| Crystal | Symmetry | System | Functional | Remark | Result |
|---|---|---|---|---|---|
| CsHgGaSe₃ | C2/c | - | ML-r2SCAN and r2SCAN+rVV10 | - | ε_inf 5.78 |
| WO₃-P₂O₅-HfO₂-ZnO glass (molar ratio 39.5:16.3:30.2:14) | - | - | ML-r2SCAN+rVV10 | a learned potential made the glass | gravimetric density 5.35 g/cm3 |
| Ga4SnS7 | Pmn21 | - | ML-DFT-r2SCAN | - | conduction-band effective mass 0.77 m₀ |
| V₅O₄S | P6₃/mmc | sulfur antisite on the vanadium site, at the defect's most favorable μ limit | ML-r2SCAN with HSE06 band edges | further charges may be stable | defect formation energy E^f for a mid-gap Fermi level 3.59 eV |
| TlMg₂SnO₆ | P1 | - | ML-r2SCAN+U | - | conduction-band effective mass 2.06 m₀ |
| NiPtRh10 | Cm | - | ML-DFT-r2SCAN | - | estimated band gap 0.00 eV |
| LaCeN₂I | P2₁/m | - | ML-DFT-r2SCAN | - | r2SCAN-BTE orientationally averaged lattice thermal conductivity at 300 K in the isotopically pure limit 3.7 W/m-K |
| Sc₃FeN | Pm-3m | - | ML-DFT-PBEsol | - | shear modulus μ 68 GPa |